Surrogate-model predictions for possibly hypothetical materials:

Formula, Space group, Functional, Shear modulus of elasticity [GPa]
Mg13Ag2Pd15, I4mm, ML-DFT (r2SCAN), 39
Ca2LaMn2FeO9, P-3c1, ML-r2SCAN+U, 100
MgZn9In2Te12, R3m, ML-DFT (r2SCAN), 20
LiSr2IrO6, Pmma, ML-r2SCAN+rVV10, 48
Ti5InPtO3, R3m, ML-DFT-PBEsol, 74
Sr2RuCuN, P4/mmm, ML-DFT (r2SCAN), 38
Ca4Ge3Te6PdSe2O24, C2/c, ML-DFT (r2SCAN), 29
LaYCo8B2, P6/mmm, ML-DFT (r2SCAN), 63
HgSO4, P-1, ML-r2SCAN+rVV10, 18
Zr3Fe3Si6OsRu2, I-4m2, ML-DFT (r2SCAN), 101
Ca2AlRhO5, Cmc21, ML-DFT (r2SCAN), 66
MgSc3GeN5, Cm, ML-r2SCAN+rVV10, 138